Calculated results with some random noise added

According to approximate HSE06, a complex of a strontium substitutional on hafnium and interstitial hydrogen (Sr_Hf–H_i) in monoclinic HfO2 (remark: the host may rearrange around Sr_Hf(0)) has an association energy (> 0 is attractive) for neutral defects of 4.65 eV.